Machine-learning estimates, not calculations

* cubic LuPd (110) on a cubic CdSe (110) substrate: ML-estimated r²SCAN+rVV10 (remark: this method failed a lab check: work of separation) work of separation 1.67 J m-2
* Pm-3m BaMoO3(100) on Pnnm OsAs2(010): ML-estimated r²SCAN+rVV10 (remark: this method failed a lab check: work of separation) work of separation 1.26 J m-2